Surrogate-model predictions

compound & method & remark & work of separation [J/m²] \\
\hline
film of IrO$_2$ (110) (P4$_2$/mnm) on Cu$_2$CdGeTe$_4$ (001) (I$\bar{4}$2m) & estimated r²SCAN+rVV10 & this method failed a lab check: work of separation & 1.07 \\
Fm-3m Ir(110) on Pm-3n Nb3Sn(111) & estimated r²SCAN+rVV10 & - & 6.16 \\
Pnnm CrB4(100) on Pnma Ca2GeO4(010) & estimated r²SCAN+rVV10 & this method failed a lab check: work of separation & 1.94 \\
Fe(110) on SrO(001) (rock salt structure) & estimated r²SCAN+rVV10 & this method failed a lab check: a work of adhesion's change between two substrates & 1.15 \\
R-3c AlF3(10-14) on Fm-3m Rb2O(110) & estimated r²SCAN+rVV10 & - & 0.81 \\
film of LiI (100) (Fm$\bar{3}$m) on BaSnO$_3$ (110) (Pm$\bar{3}$m) & estimated r²SCAN+rVV10 & - & 0.86 \\
film of NdTe (100) (Fm$\bar{3}$m) on BeF$_2$ (10$\bar{1}$1) (P3$_1$21) & estimated r²SCAN+rVV10 & this method failed a lab check: work of separation & 0.73 \\
Pm-3m YAg(100) on P-421m BaS3(001) & estimated r²SCAN+rVV10 & this method failed a lab check: work of separation & 3.97 \\
V (110)/Al-terminated Ta$_2$AlC (0001) (211 MAX type) interface & estimated r²SCAN+rVV10 & this method has passed no lab check, and failed one on pairs that react & 4.03 \\
film of ScGe$_2$ (010) (Cmcm) on LaSn$_3$ (100) (Pm$\bar{3}$m) & estimated r²SCAN+rVV10 & - & 1.76 \\
film of Mo$_2$B (001) (I4/mcm) on Ca$_3$WO$_6$ (010) (P2$_1$/c) & estimated r²SCAN+rVV10 & this method failed a lab check: work of separation & 2.09 \\
film of Hf$_2$Te (001) (C2/m) on SrNb$_6$O$_{16}$ (010) (Amm2) & estimated r²SCAN+rVV10 & this method failed a lab check: work of separation & 1.94 \\